ML-r2SCAN gives a (111)-oriented surface of arsenic(V) oxide [C2/c, No. 15] an estimated E_g,surf of 1.92 eV.

ML-r2SCAN predicts that Y3CdGe [R-3c] has a Fermi velocity v_F (rms) of 2.72 ×10⁵ m/s.

ML-r2SCAN, of the electrons alone, at long wavelengths gives Bi2TeO6 [P321, No. 150] an optical index n of 2.27.

ML-r2SCAN + spin-orbit coupling gives Cu2AuF6 (copper gold fluoride) [C2/c, No. 15] a spin-splitting parameter α of the conduction band of 0.0000 eV Å.

ML-r2SCAN predicts that V12Ga3NiSnRh3 [C2/m] has a Θ_CW of -105 K.

ML-r2SCAN gives the neutral v_Ho defect in Ho3Pt2Ga9 intermetallic [Immm, No. 71] (holmium chemical potential at its upper limit) an unrelaxed defect formation energy of 3.46 eV.

ML-r2SCAN predicts that Na2CdS2 (sodium cadmium sulfide) [Ibam, No. 72] has a F_vib including zero-point energy at 1000 K of -424 meV per atom.

ML-r2SCAN predicts that PtIr6Zn intermetallic [P4/mmm, No. 123] has a R(650 nm) of 75.8 %.

ML-r2SCAN+rVV10 predicts that KBeAs [P-6m2] has a c_v at 298 K of 0.530 J g⁻¹ K⁻¹.

ML-r2SCAN gives Gd2Se2S [P-3m1, No. 164] a saturation magnetization of 0.002 T.

ML-r2SCAN gives SrRhNi2 intermetallic [R-3m, No. 166] a lowest of the three principal unscreened plasma energies of 1.44 eV.

ML-r2SCAN+rVV10 gives a hexagonal Ti3Se4(10-10)/cubic BaS(100) stack a minimum atom–atom distance between film and substrate of 2.34 Å.